Predictions of a model fitted to DFT

When glassy SiAsTe (atomic ratio Si:As:Te = 10:16:74) is calculated with ML-r2SCAN+D3 (remark: a learned potential made the glass), the E$_{form}$ is 0.10 eV per atom.
When amorphous Si72Mg28 oxynitride with 16% N is calculated with ML-DFT (r2SCAN) (remark: a learned potential made the glass), the E$_{form}$ is -2.57 eV per atom.
We ran ML-DFT (r2SCAN) on glassy Si–Sc–Mg–O (24.2 at.% Si, 9.3 at.% Sc, 2.1 at.% Mg and 64.4 at.% O) (remark: a learned potential made the glass) and found that its E$_{form}$ is -3.09 eV per atom.
When glassy Te–Sc–Ta–O–N (17.7 at.% Te, 13.9 at.% Sc, 6 at.% Ta, 44.3 at.% O and 18.1 at.% N) is calculated with ML-DFT (r2SCAN) (remark: a learned potential made the glass), the E$_{form}$ is -1.93 eV per atom.
When glassy GeSiSbTeSe (atomic ratio Ge:Si:Sb:Te:Se = 24:5:5:56:10) is calculated with ML-r2SCAN+D3 (remark: a learned potential made the glass), the E$_{form}$ is 0.01 eV per atom.
We ran ML-DFT (r2SCAN) on amorphous Si46Sr41Al13 oxynitride with 39% N (remark: a learned potential made the glass) and found that its E$_{form}$ is -2.37 eV per atom.
We ran ML-r2SCAN+D3 on amorphous Ge36Sb15Te49 (remark: a learned potential made the glass) and found that its E$_{form}$ is 0.05 eV per atom.
We ran ML-DFT (r2SCAN) on glassy La–Al–Si–O (22 at.% La, 14.2 at.% Al, 3.1 at.% Si and 60.6 at.% O) (remark: a learned potential made the glass) and found that its E$_{form}$ is -3.43 eV per atom.
When amorphous Sn66Y18Sb16 oxide is calculated with ML-DFT (r2SCAN) (remark: a learned potential made the glass), the E$_{form}$ is -2.15 eV per atom.
We ran ML-DFT (r2SCAN) on glassy Al–Ta–Sr–O (20.2 at.% Al, 12.7 at.% Ta, 2.5 at.% Sr and 64.6 at.% O) (remark: a learned potential made the glass) and found that its E$_{form}$ is -3.08 eV per atom.
When amorphous As35Si8Sb7Se33Te17 is calculated with ML-r2SCAN+D3 (remark: a learned potential made the glass), the E$_{form}$ is -0.05 eV per atom.
We ran ML-r2SCAN+D3 on glassy GeSiS (atomic ratio Ge:Si:S = 13:9:78) (remark: a learned potential made the glass) and found that its E$_{form}$ is -0.25 eV per atom.
We ran ML-r2SCAN+D3 on glassy GeAsTeSe (atomic ratio Ge:As:Te:Se = 46:19:27:8) (remark: a learned potential made the glass) and found that its E$_{form}$ is 0.05 eV per atom.
When glassy GeSbTeSe (atomic ratio Ge:Sb:Te:Se = 14:3:77:6) is calculated with ML-r2SCAN+D3 (remark: a learned potential made the glass), the E$_{form}$ is 0.06 eV per atom.
We ran ML-DFT (r2SCAN) on amorphous La53As34Al13 oxynitride with 37% N (remark: a learned potential made the glass) and found that its E$_{form}$ is -2.36 eV per atom.
We ran ML-r2SCAN+D3 on glassy GaGeAsTeSe (atomic ratio Ga:Ge:As:Te:Se = 9:17:11:23:40) (remark: a learned potential made the glass) and found that its E$_{form}$ is -0.14 eV per atom.
We ran ML-r2SCAN+D3 on glassy GeAsSeS (atomic ratio Ge:As:Se:S = 11:13:47:29) (remark: a learned potential made the glass) and found that its E$_{form}$ is -0.06 eV per atom.
We ran ML-DFT (r2SCAN) on amorphous Si74Mg13Y10Ti3 oxide (remark: a learned potential made the glass) and found that its E$_{form}$ is -3.00 eV per atom.
When glassy GeAsSbTeSe (atomic ratio Ge:As:Sb:Te:Se = 15:26:17:11:31) is calculated with ML-r2SCAN+D3 (remark: a learned potential made the glass), the E$_{form}$ is -0.02 eV per atom.
We ran ML-r2SCAN+D3 on amorphous Ge34Sb19Se47 (remark: a learned potential made the glass) and found that its E$_{form}$ is -0.09 eV per atom.
When glassy GeAsS (atomic ratio Ge:As:S = 7:9:84) is calculated with ML-r2SCAN+D3 (remark: a learned potential made the glass), the E$_{form}$ is -0.03 eV per atom.
When amorphous Al52Mg24As19Ta5 oxide is calculated with ML-DFT (r2SCAN) (remark: a learned potential made the glass), the E$_{form}$ is -2.85 eV per atom.
When amorphous Si73La22Y5 oxynitride with 34% N is calculated with ML-DFT (r2SCAN) (remark: a learned potential made the glass), the E$_{form}$ is -2.46 eV per atom.
When glassy Si–Y–Sc–La–O (15.5 at.% Si, 13.7 at.% Y, 5.2 at.% Sc, 2.6 at.% La and 63.1 at.% O) is calculated with ML-DFT (r2SCAN) (remark: a learned potential made the glass), the E$_{form}$ is -3.44 eV per atom.